Estimates, from a fitted model

# ML-estimated melting temperature T_m [K]; ML-estimated atomic volume [Å³]
Bi3Br3CdCsI9: 662 40.7
Fe3Sb2S2: 1219 16.43
MgBi (Pm-3m): 765 28.3
KSnCl3 (Cmcm): 531 29.8
K2PrIn3O7: 1751 15.36
Na2HfI6: 849 38.6
HgSiF6: 628 12.50
Co2.92Cu0.08O4: 1760 9.40